Estimated by a model fitted to DFT

Formula	Space group	System	Functional	Result
MgO	Fm-3m	B on Mg's site next to Re on Mg's site	ML-estimated HSE06 hybrid DFT	association energy (EF at the CBM, energy released on pairing) 1.68 eV
alpha-quartz silica	P3_221	C_{O}-O_{i}	ML-predicted HSE06 hybrid DFT	association energy (neutral pair from neutral constituents, energy released on pairing) 4.55 eV
sapphire (aluminum oxide)	-	Se_{O}-Cu_{i}	estimated HSE06 hybrid DFT	association energy (EF at the CBM, energy released on pairing) 0.88 eV
monoclinic ZrO2	P21/c	Cl on O's site next to Fe on Zr's site	estimated HSE06 hybrid DFT	association energy ((Cl_{O}–Fe_{Zr})⁴⁺ from Cl_{O}³⁺ + Fe_{Zr}¹⁺, energy released on pairing) 0.13 eV
zinc oxide (ZnO)	-	Be_{Zn}-F_{O}	surrogate HSE06 hybrid DFT	association energy (EF at the VBM, energy released on pairing) 0.08 eV
zinc-blende boron nitride	-	Si_{B}-Cl_{i}	ML-estimated HSE06 hybrid DFT	association energy ((Si_{B}–Cl_{i})⁰ from Si_{B}¹⁺ + Cl_{i}¹⁻, energy released on pairing) 1.46 eV
zinc telluride (ZnTe)	-	Ca_{Zn}-Mo_{Zn}	ML-estimated HSE06 hybrid DFT	association energy (EF at midgap, energy released on pairing) 0.11 eV
IGZO (InGaZnO4)	P2/m	Al_{Zn}-Ca_{Zn}, ordered alloy structure	estimated HSE06 hybrid DFT	association energy ((Al_{Zn}–Ca_{Zn})¹⁺ from Al_{Zn}¹⁺ + Ca_{Zn}⁰, energy released on pairing) 0.07 eV
germanium (Ge)	-	H_{i}-Li_{i}	ML-HSE06 hybrid DFT	association energy (EF at the VBM, energy released on pairing) 0.02 eV
aluminum nitride (AlN)	-	Hf_{Al}-Ni_{i}	ML-predicted HSE06 hybrid DFT	association energy ((Hf_{Al}–Ni_{i})¹⁻ from Hf_{Al}¹⁻ + Ni_{i}⁰, energy released on pairing) 1.04 eV
rutile tin dioxide	-	Zr_{Sn}-Zr_{Sn}	ML-predicted HSE06 hybrid DFT	association energy (neutral pair from neutral constituents, energy released on pairing) 0.14 eV
zircon-type ZrSiO4	-	Cu_{i}-Mn_{i}	surrogate HSE06 hybrid DFT	association energy ((Cu_{i}–Mn_{i})²⁺ from Cu_{i}¹⁺ + Mn_{i}¹⁺, energy released on pairing) 0.22 eV
cubic Y2O3	Ia-3	Na on Y's site next to Y on O's site	surrogate HSE06 hybrid DFT	association energy ((Na_{Y}–Y_{O})³⁺ from Na_{Y}²⁻ + Y_{O}⁵⁺, energy released on pairing) 3.85 eV
rutile titanium dioxide	-	Fe_{Ti}-Fe_{i}	ML-estimated HSE06 hybrid DFT	association energy (Fermi level at the host's own trapped hole's level, energy released on pairing) 0.08 eV
gallium arsenide (GaAs)	-	Ba_{Ga}-F_{i}	surrogate HSE06 hybrid DFT	association energy ((Ba_{Ga}–F_{i})⁰ from Ba_{Ga}¹⁺ + F_{i}¹⁻, energy released on pairing) 1.04 eV
molybdenite (molybdenum disulphide)	P6_3/mmc	Cl_{S}-O_{S}	ML-predicted HSE06 hybrid DFT	association energy ((Cl_{S}–O_{S})⁰ from Cl_{S}⁰ + O_{S}⁰, energy released on pairing) 0.17 eV
rhombohedral LAO	-	magnesium atom occupying an aluminum lattice site neighboring interstitial vanadium	ML-HSE06 hybrid DFT	association energy ((Mg_{Al}–vanadium_{i})²⁻ from Mg_{Al}¹⁻ + vanadium_{i}¹⁻, energy released on pairing) 0.14 eV
α-tin monoxide	P4/nmm	Y_{Sn}-Fe_{i}	estimated HSE06 hybrid DFT	association energy ((Y_{Sn}–Fe_{i})²⁺ from Y_{Sn}¹⁺ + Fe_{i}¹⁺, energy released on pairing) -0.12 eV
hexagonal La2O3	P-3m1	Mg on La's site next to a vacancy of La	estimated HSE06 hybrid DFT	association energy ((Mg_{La}–V_{La})⁴⁻ from Mg_{La}¹⁻ + V_{La}³⁻, energy released on pairing) -0.13 eV
beta-Ga2O3	C2/m	In on Ga's site next to Sb on Ga's site	surrogate HSE06 hybrid DFT	association energy (neutral pair from neutral constituents, energy released on pairing) 0.03 eV
4H-silicon carbide	-	Cl_{Si}-H_{i}	ML-HSE06 hybrid DFT	association energy ((Cl_{Si}–H_{i})⁰ from Cl_{Si}¹⁺ + H_{i}¹⁻, energy released on pairing) 1.84 eV
baddeleyite-type hafnia	-	Mn_{Hf}-C_{i}	ML-predicted HSE06 hybrid DFT	association energy ((Mn_{Hf}–C_{i})⁵⁻ from Mn_{Hf}³⁻ + C_{i}²⁻, energy released on pairing) -0.86 eV
ordered Hf0.5Zr0.5O2	Pc	Y_{Hf}-O_{i}, ordered alloy structure	ML-estimated HSE06 hybrid DFT	association energy (neutral pair from neutral constituents, energy released on pairing) 0.72 eV
2H-tungsten disulfide	-	C_{S}-Ti_{W}	ML-estimated HSE06 hybrid DFT	association energy (neutral pair from neutral constituents, energy released on pairing) 0.3 eV
quartz-type germania	-	Be_{Ge}-Sr_{Ge}	ML-HSE06 hybrid DFT	association energy ((Be_{Ge}–Sr_{Ge})¹⁻ from Be_{Ge}⁰ + Sr_{Ge}¹⁻, energy released on pairing) 2.52 eV
calcium fluoride (CaF2)	Fm-3m	Li_{Ca}-Si_{F}	ML-estimated HSE06 hybrid DFT	association energy ((Li_{Ca}–Si_{F})²⁻ from Li_{Ca}¹⁻ + Si_{F}¹⁻, energy released on pairing) 0.46 eV
hafnon (hafnium silicate)	-	As_{Hf}-Ba_{Hf}	ML-estimated HSE06 hybrid DFT	association energy (neutral pair from neutral constituents, energy released on pairing) 3.53 eV
cubic Sc2O3	Ia-3	Al on Sc's site next to B on Sc's site	estimated HSE06 hybrid DFT	association energy ((Al_{Sc}–B_{Sc})²⁺ from Al_{Sc}¹⁺ + B_{Sc}¹⁺, energy released on pairing) 0.6 eV
disilicon dinitride oxide (Si2N2O)	Cmc2_1	As_{O}-Ca_{Si}	estimated HSE06 hybrid DFT	association energy (neutral pair from neutral constituents, energy released on pairing) 2.96 eV
CuAu-I ordered InGaAs2	P-4m2	Br on As's site next to O on As's site, an ordered alloy	estimated HSE06 hybrid DFT	association energy ((Br_{As}–O_{As})³⁺ from Br_{As}²⁺ + O_{As}¹⁺, energy released on pairing) -0.35 eV
cuprite copper(I) oxide	-	Cl_{O}-Ga_{Cu}	ML-estimated HSE06 hybrid DFT	association energy ((Cl_{O}–Ga_{Cu})¹⁺ from Cl_{O}¹⁺ + Ga_{Cu}⁰, energy released on pairing) 0.75 eV
gallium nitride (GaN)	-	F_{i}-Ga_{i}	ML-predicted HSE06 hybrid DFT	association energy (neutral pair from neutral constituents, energy released on pairing) 3.63 eV